Estimates, from a fitted model

Each compound, then its ML-estimated band gap [electron volts]
WS0.78Se1.22, 1.80
Ga3B1.2Se1.8, 1.80
GaAs0.45Sb0.55, 0.77
Sr5Cu2GeSe3S5, 2.12
Cs0.4Rb1.6MnTe2, 2.48
Sr2SbFeSe5, 0.75
In0.96Cu0.04TeI, 1.75
Y4GaS9Bi, 1.99